Surrogate-model predictions

Task: estimate the surrogate r2SCAN+rVV10 result for TaTe2 (20-1) on a Ta2C (01-11) substrate.
Answer: work of interfacial separation 1.38 J/m²

Q: What does surrogate r2SCAN+rVV10 give for SrGa4 (101) on a LaGa2 (10-11) substrate?
A: The work of interfacial separation is 2.14 J/m².

Q: What does surrogate r2SCAN+rVV10 give for ScS (100) on a Sn (110) substrate?
A: The work of interfacial separation is 0.95 J/m².

Q: What does surrogate r2SCAN+rVV10 give for TaON (100) on a BaSe (100) substrate?
A: The work of interfacial separation is 0.55 J/m².

Task: estimate the surrogate r2SCAN+rVV10 result for Zr2Si (001) on a ZnGeAs2 (110) substrate (remark: this method failed a lab check: work of separation).
Answer: work of interfacial separation 2.96 J/m²

Task: estimate the surrogate r2SCAN+rVV10 result for R-3m Sb(0001) on I4/mmm NbPd3(101).
Answer: work of interfacial separation 2.95 J/m²

Task: estimate the surrogate r2SCAN+rVV10 result for Au (100) on a Ni3Ge (111) substrate.
Answer: work of interfacial separation 2.97 J/m²

Q: What does surrogate r2SCAN+rVV10 give for Ta2B (211) on an In (001) substrate?
A: The work of interfacial separation is 2.47 J/m².

Task: estimate the surrogate r2SCAN+rVV10 result for NbSb2 (10-1) on a Nb3Ge (111) substrate.
Answer: work of interfacial separation 2.36 J/m²

Task: estimate the surrogate r2SCAN+rVV10 result for PtCoO2 (0001) on a NbGe2 (10-11) substrate.
Answer: work of interfacial separation 4.95 J/m²

Q: What does surrogate r2SCAN+rVV10 give for TiC (100) on a BaAg2 (121) substrate?
A: The work of interfacial separation is 1.45 J/m².

Q: What does surrogate r2SCAN+rVV10 give for NiAs (10-10) on a Sr3SiO (100) substrate (remark: this method failed a lab check: work of separation)?
A: The work of interfacial separation is 1.69 J/m².

Q: What does surrogate r2SCAN+rVV10 give for V3B4 (001) on a MoC (10-10) substrate?
A: The work of interfacial separation is 7.07 J/m².

Q: What does surrogate r2SCAN+rVV10 give for Tm (10-11) on a Cr3Si (100) substrate?
A: The work of interfacial separation is 3.55 J/m².

Q: What does surrogate r2SCAN+rVV10 give for LiI (110) on a BAs (110) substrate?
A: The work of interfacial separation is 0.26 J/m².

Task: estimate the surrogate r2SCAN+rVV10 result for BiF3 (010) on a KLaTe2 (01-12) substrate.
Answer: work of interfacial separation 0.87 J/m²

Q: What does surrogate r2SCAN+rVV10 give for BaAg5 (0001) on a Fe (100) substrate?
A: The work of interfacial separation is 2.07 J/m².

Task: estimate the surrogate r2SCAN+rVV10 result for CaMg2As2 (10-11) on a RbNdSe2 (10-11) substrate.
Answer: work of interfacial separation 0.61 J/m²

Q: What does surrogate r2SCAN+rVV10 give for K2S (110) on a CaGeN2 (110) substrate?
A: The work of interfacial separation is 0.61 J/m².

Task: estimate the surrogate r2SCAN+rVV10 result for Sb2Se3 (100) on an InGaP2 (100) [zincblende (110)] substrate.
Answer: work of interfacial separation 0.39 J/m²

Task: estimate the surrogate r2SCAN+rVV10 result for HoMg (110) on a δ-NbN (100) substrate.
Answer: work of interfacial separation 2.57 J/m²

Q: What does surrogate r2SCAN+rVV10 give for YIr2 (110) on a fcc Co (110) substrate?
A: The work of interfacial separation is 3.65 J/m².

Task: estimate the surrogate r2SCAN+rVV10 result for Ag (110) on a Bi2Te2S (0001) substrate (remark: this method failed a lab check: work of separation).
Answer: work of interfacial separation 0.79 J/m²

Task: estimate the surrogate r2SCAN+rVV10 result for TiW (100) [bcc (100)] on a MoP (10-10) substrate.
Answer: work of interfacial separation 4.81 J/m²